Predictions of a model fitted to DFT for known or invented materials

ytterbium oxyhydroxide (001) surface (space group P2₁/m, #11) | ML-DFT (r2SCAN) | E_vac − E_VBM: 4.31 eV
CaZrO3 (space group R3c), interstitial Zr | ML-hybrid DFT (HSE06) (remark: further charges may be stable) | donor level (+1/0) above Ev: 5.14 eV
MgAg6In (space group P4/mmm) | ML-DFT (r2SCAN) | bulk modulus B0: 91 GPa
Zn₃CdS₄ (space group P-43m, #215) | ML-HSE06 with spin-orbit coupling where it matters, averaged at 300 K, over all directions | direction-averaged hole mass from HSE06: 0.85 mₑ
AgTlTe₂ (space group P4/nmm, #129) | ML-r²SCAN+rVV10 | elastic shear modulus: 10.8 GPa
amorphous Sr66Al16As12Ta6 oxide | ML-DFT (r2SCAN) (remark: a learned potential made the glass) | formation energy per atom: -3.00 eV atom⁻¹
Sc(0001) on SiO2(001) (α-cristobalite structure) | ML-r²SCAN+rVV10 with HSE06 band edges | Ec − EF at the interface: 2.38 eV
In in Pt at 550 K | ML-DFT (r2SCAN) | grain boundary segregation free energy: -0.18 eV
Ba₄K₆Ge₂Te₂O₇ (010) surface (space group Ima2, #46), from the bulk band edges | ML-hybrid DFT (HSE06) | E_vac − E_VBM: 2.62 eV
bilayer PbBi2Te4 | ML-r²SCAN+rVV10 (remark: this method failed a lab check) | work of separation W_sep: 0.307 J/m2
amorphous Al88H12 at 2.303 g/cm³ | ML-r²SCAN+rVV10 (remark: a learned potential made the glass) | formation energy per atom: 0.11 eV atom⁻¹
amorphous Ge0.6Hg0.4O1.6 on GaN | ML-r²SCAN with hybrid band edges (remark: a learned potential made the glass; this method failed a lab check) | conduction band offset (Ge₀.₆Hg₀.₄O₁.₆ minus GaN): -0.27 eV